All values below are estimates from a machine-learned model of what the named method would give, not calculations or measurements. Some random noise has been added.

Note on the Hf_i defect attached to a vacancy whose nearest neighbours include one C in silicon: interstitial trapping energy (energy before capture minus energy after, neutral charge states throughout) with ML-estimated HSE06 is 4.76 eV.
If ML-estimated HSE06 is used for a complex of Sc substituting for Ge and the Au interstitial at nearest-neighbour separation in SiGe (F-43m), the resulting pair stabilization energy (energy saved by combining two neutral defects into a neutral complex) is 2.8 eV.
Q: What is the ML-estimated HSE06 neutral-state binding energy for the Cd-on-Ge substitution and a single Nb atom replacing Ge on neighbouring sites in SiGe, ordered as zinc blende (the real alloy is random)? A: about 1.75 eV.
What does ML-estimated HSE06 give for the defect-pair binding energy (all species neutral, positive for attraction) of SiGe, ordered as zinc blende (the real alloy is random) with an extra Cr atom between lattice sites sitting right next to the Ga_Si substitutional defect? 1.3 eV.
Density functional theory with ML-estimated HSE06 puts the interstitial-to-cluster binding energy for interstitial O trapped by the vacancy-centred Bi3V cluster in Si (Fd-3m) (remark: all defects neutral) at about 1.2 eV.
Estimated pair dissociation energy (energy needed to split the neutral pair into isolated neutral defects) for an extra Cr atom between lattice sites paired with Cd at a site normally held by Ge at nearest-neighbour distance in SiGe, ordered as zinc blende (the real alloy is random) (ML-estimated HSE06): about 1.8 eV.
Turning to a complex of the Sc_Si substitutional defect and Na at a site normally held by Ge at nearest-neighbour separation in SiGe, ordered as zinc blende (the real alloy is random) (remark: all defects neutral), the ML-estimated HSE06 defect-defect binding energy amounts to about 2.95 eV.
The pair binding strength (energy by which the neutral pair lies below its separate neutral constituents) for Li at an interstitial site paired with the H_i defect at nearest-neighbour distance in Si (Fd-3m), according to ML-estimated HSE06, is about 1.3 eV.
The table lists the ML-estimated HSE06 capture energy (drop in energy on adding one neutral interstitial to the neutral cluster) for a vacancy with two Si on neighbouring lattice sites in germanium after capturing the Pd_i defect as 3.7 eV.
For a system consisting of SiGe containing the vanadium interstitial and an extra Hf atom between lattice sites as nearest neighbours, the ML-estimated HSE06 neutral complex binding energy is 0.9 eV.
Based on ML-estimated HSE06, the binding energy (energy released when two neutral defects form a neutral pair) for a complex of an extra Mn atom between lattice sites and a single Ru interstitial at nearest-neighbour separation in SiGe, ordered as zinc blende (the real alloy is random) is estimated at 0.95 eV.
Next is the Mn interstitial trapped by a vacancy with four Bi on neighbouring lattice sites in Si (Fd-3m), where ML-estimated HSE06 puts the trap binding energy (last interstitial only, all species neutral, positive if trapped) at 0.6 eV.
Method: ML-estimated HSE06; property: interstitial-to-cluster binding energy; structure: the Be3V complex in Si (Fd-3m) with the Cl_i defect attached (remark: all defects neutral); value: about 5.39 eV.
System: a single Ru atom replacing Si and the Sb-on-Ge substitution side by side in SiGe (F-43m); functional: ML-estimated HSE06; complex binding energy (sum of the two neutral formation energies minus that of the neutral pair): about 1.2 eV.
For SiGe with a single Mn interstitial sitting right next to W substituting for Si, the pair dissociation energy (energy needed to split the neutral pair into isolated neutral defects) at the ML-estimated HSE06 level of theory is 2.5 eV.
Property: interstitial detachment energy (cost of moving the added interstitial far from the cluster, all species neutral); system: a vacancy whose nearest neighbours include two Se in Ge after capturing interstitial H; ML-estimated HSE06 value: 1.9 eV.
The ML-estimated HSE06 pairing energy (isolated neutral defects minus neutral pair, positive if bound) for the nearest-neighbour configuration of the Bi-on-Si substitution and an extra Ag atom between lattice sites in silicon is -0.2 eV.
